ML-r²SCAN gives Ca2Pd2Cu (Fdd2) an optical reflectivity R at 633 nm of 53.4 %. ML-r2SCAN+rVV10 shifted to the HSE06 gap predicts that Sr2GaSiP (P21/m) has a direct absorption coefficient at 589 nm of 33.2 per μm. ML-r²SCAN predicts that ZnPt$_2$Y (P4/mmm, tetragonal) has a speed of sound (longitudinal) of 4.03 km/s. ML-r2SCAN + spin-orbit coupling predicts that CeSrK$_2$Cs$_4$Se$_8$ (P2/m, monoclinic) has a valence-band linear Rashba/Dresselhaus spin-splitting coefficient of 0.0000 eV Å.